According to ML-r²SCAN, WGa$_3$(331) (Fm$\bar{3}$m, No. 225) has a vacuum work function of 4.5 eV.

At the ML-r2SCAN, from the Fermi surface level, Ta$_4$CIr (C2/m, No. 12) shows an average plasma frequency of 4.6 eV.

According to ML-RPBE, Ce$_3$Si(111) (Pm$\bar{3}$m, No. 221) has a RPBE adsorption energy of CO of -2.0 eV.

At the ML-r2SCAN+rVV10 level, Pnnm FeAs2(010) on I41/amd TiO2(101) (remark: this method failed a lab check) shows a work of separation of 0.5 J m-2.

According to ML-HSE06 + SOC, a CdSe/InAs$_{1-x}$Sb$_x$ (x = 0.0625) heterostructure on a (001) GaSb substrate (remark: this method failed a lab check) has a conduction band offset (second layer relative to the first layer) of -0.3 eV.

At the ML-r2SCAN with hybrid band edges level, the SiTe$_2$/GaN heterojunction (remark: a learned potential made the glass; this method failed a lab check) shows a conduction band offset (insulator relative to the semiconductor) of 1.2 eV.

At the ML model of a dielectric-dependent hybrid + SOC level, a β-Ga$_2$O$_3$/β-Al$_{0.75}$In$_{0.5}$Ga$_{0.75}$O$_3$ heterostructure on a ($\bar{2}$01) β-Al$_{1.25}$Ga$_{0.75}$O$_3$ substrate (remark: this method failed a lab check) shows a valence band offset (first layer relative to the second layer) of -0.4 eV.

According to ML-G0W0 with spin-orbit coupling, W$_2$MoSe$_6$ (P6$_3$/mcm, No. 193) has a predicted bandgap energy of 1.4 eV.

At the ML-r2SCAN+rVV10 level, Ca$_9$Ge$_{15}$Pt$_7$ (Ima2, No. 46) shows a modulus of rigidity (G) of 40 GPa.

According to ML-r²SCAN, KCu$_9$Al$_2$ (I4$_1$/amd, No. 141) has a formation energy of 0.0 eV atom⁻¹.

According to ML-r2SCAN+rVV10 with HSE06 band edges, HoNiSb(100)/AgLaOS(102) (remark: 4f levels left out) has a valence band offset (film relative to the substrate) of 1.7 eV.

According to ML-HSE06, a Zn-on-As antisite defect (Zn$_{As}$) in Mg$_2$ZnAs$_2$ (P3m1, No. 156) (remark: further charges may be stable) has a charge-state transition level (+/0) referenced to the VBM of 0.6 eV.